Within ML-DFT (r2SCAN), NbCo3Sn2 (space group P4/mmm) is found to have a shear modulus of 67 GPa.
Cu2ScY2 (space group Cmmm, no. 65) was studied in ML-DFT (r2SCAN), where its shear modulus equals 21.2 GPa.
MoN6Zr3 (space group Ibca, no. 73) was studied in ML-DFT (r2SCAN), where its shear modulus equals 109 GPa.
Ag2Ga2OTe3 (space group C2, no. 5) was studied in ML-DFT (r2SCAN), where its shear modulus equals 16.5 GPa.